Properties predicted by machine learning.

With ML-r²SCAN, we obtain for Ag4Zn3 (P6/mmm) a shear modulus of 33.4 GPa. With an ML model of a learned potential, we obtain for non-crystalline (Al2O3)0.695(SiO2)0.305 a density (d) of 2.81 g cm⁻³. Calculations on non-crystalline Si0.6Ba0.24Mg0.16O0.751N0.566 with ML-r²SCAN+rVV10 (remark: a learned potential made the glass) yield a Young's modulus of elasticity of 92 GPa. With ML-HSE, we obtain for K7Na21V4F48 (R-3) an estimated electronic band gap of 2.70 eV. Calculations on amorphous As78Ta22 oxide with ML-HSE (remark: a learned potential made the glass) yield an estimated E_gap (incl. tail states) of 4.45 eV. Calculations on amorphous Ge52Se32S16 with ML-r²SCAN+rVV10 (remark: a learned potential made the glass) yield a mass per unit volume of 4.46 g cm⁻³. With ML-r²SCAN, we obtain for the (041) surface of NdOsC4 (Pbam) an E_vac − EF of 3.57 eV. With ML-r²SCAN, we obtain for an ErAu contact on In2AsP (110) an areal energy density of the interface of -0.49 J/m2. Calculations on amorphous Ta33Hf32Zr30Ti5 oxide with ML-r²SCAN+rVV10 (remark: a learned potential made the glass) yield a Young's modulus of elasticity of 123 GPa. With ML-r²SCAN, we obtain for a niobium diboride contact on SiGe (110) an areal energy density of the interface of 1.24 J/m2. Calculations on the (010) surface of ScPd2In3 (Cmcm) with ML-r²SCAN yield an E_vac − EF of 4.18 eV. Calculations on Ba7GeTa16O48 (P31m) with ML-r²SCAN yield a me* of 3.8 mₑ. With ML-r²SCAN with hybrid band edges, we obtain for the SiGe3/Hf0.7La0.3O1.59N0.18 interface (remark: a learned potential made the glass; this method failed a lab check) a CBO (Hf0.7La0.3O1.59N0.18 relative to SiGe3) of 2.23 eV. Calculations on a scandium monosilicide contact on gallium nitride (0001) with ML-r²SCAN with HSE06 band edges (remark: this method failed a lab check) yield a φBn of 0.51 eV. With ML-r²SCAN, we obtain for a neutral C vacancy in C6H3CsN2O6 (P-1) (C-rich) a formation energy E_f of 0.49 eV. With ML-r²SCAN, we obtain for the (041) surface of BaPdSb2 (Cmcm) an E_vac − EF of 3.63 eV.